{"compound": "In0.25Ga0.75As0.4375P0.5625/AlAs0.375Sb0.625 on GaAs(001)", "method": "ML-HSE06 + SOC", "predicted second layer's gap [eV]": 0.98}
{"compound": "ordered In₀.₅Al₀.₅Se", "space_group": "Cm", "method": "ML-HSE06", "predicted least direct gap [eV]": 1.52}